Machine-learning estimates, not calculations

## indium(001)/BaAgSb(0001)
surrogate r2SCAN+rVV10 results
remark: this method failed a lab check: work of separation
interfacial work of separation: 1 J m-2

## tin(101)/Nb3Au(110)
surrogate r2SCAN+rVV10 results
interfacial work of separation: 3.4 J m-2

## tantalum nitride (11-20) [P-62m]/platinum(100)
surrogate r2SCAN+rVV10 results
interfacial work of separation: 2.6 J m-2

## lanthanum oxybromide (001) covered by AgMg(110)
surrogate r2SCAN+rVV10 results
remark: this method failed a lab check: a work of adhesion's change between two substrates
interfacial work of separation: 0.2 J m-2

## Pd7Se4(010)/zirconium ditelluride (0001)
surrogate r2SCAN+rVV10 results
interfacial work of separation: 1 J m-2

## Pm-3m NbO(100) on Pmn21 Ag3PS4(100)
surrogate r2SCAN+rVV10 results
remark: this method failed a lab check: work of separation
interfacial work of separation: 2.5 J m-2

## calcium fluoride (111)/calcium sulfate (100)
surrogate r2SCAN+rVV10 results
interfacial work of separation: 0.4 J m-2

## iridium(111)/lanthanum dihydride (111)
surrogate r2SCAN+rVV10 results
interfacial work of separation: 3.6 J m-2

## ZrRu(100)/ZrW2(110)
surrogate r2SCAN+rVV10 results
interfacial work of separation: 5.7 J m-2

## Y5Si3(10-10)/niobium arsenide (101)
surrogate r2SCAN+rVV10 results
interfacial work of separation: 2.8 J m-2

## terbium monotelluride (100)/LaCu2(0001)
surrogate r2SCAN+rVV10 results
interfacial work of separation: 1.4 J m-2

## I4/m Ti4O5(100) on I41/amd YSi2(001)
surrogate r2SCAN+rVV10 results
interfacial work of separation: 2.1 J m-2

## TiAl-ended Ti3AlN(111) covered by cerium(111)
surrogate r2SCAN+rVV10 results
remark: this method has passed no lab check, and failed one on pairs that react
interfacial work of separation: 2.9 J m-2

## dirhodium phosphide (111)/lithium fluoride (100)
surrogate r2SCAN+rVV10 results
remark: this method failed a lab check: work of separation
interfacial work of separation: 0.4 J m-2

## thorium(110)/cadmium bromide (0001)
surrogate r2SCAN+rVV10 results
remark: this method failed a lab check: work of separation
interfacial work of separation: 1.3 J m-2

## Imma Zn2SnO4(100) [spinel (110)] on P-3m1 MgCl2(0001)
surrogate r2SCAN+rVV10 results
interfacial work of separation: 0.3 J m-2